At the ML-DFT (r2SCAN) level, N2S3Sc6Se3 (P2_1) (temperature: 300) shows a mean κ_lat at room temperature with no phonon–isotope scattering (r2SCAN phonon BTE) of 2.86 W/(m·K).

At the ML-r²SCAN+rVV10 level, Ag2NaPSe4 (I-42m) (at 300 K) shows a lattice thermal conductivity without isotope scattering of 0.32 W/(m·K).

At the ML-r²SCAN+rVV10 level, INbO2 (Pnma) (at 300 K) shows a lattice thermal conductivity without isotope scattering of 8.6 W/(m·K).

At the ML-r²SCAN+rVV10 level, As3Cs4S7Te (P-1) (temperature: 300) shows a mean κ_lat at room temperature with no phonon–isotope scattering (r2SCAN phonon BTE) of 0.33 W/(m·K).